| Crystal | Functional | Remark | Result |
|---|---|---|---|
| BaxSr1−xTiO3 (x = 0.5)/AgTaO3 heterojunction, strained to PbZrO3 (001) | an ML model of a dielectric-dependent hybrid + spin-orbit coupling | this method failed a lab check | Ev(Ba0.5Sr0.5TiO3) - Ev(AgTaO3) -0.1 eV |
| Ba0.5Pb0.5Hf0.25Ge0.75O3/NaSbO3 heterojunction, strained to KTaO3 (001) | an ML model of a dielectric-dependent hybrid + spin-orbit coupling | this method failed a lab check | Ev(Ba0.5Pb0.5Hf0.25Ge0.75O3) - Ev(NaSbO3) 1.2 eV |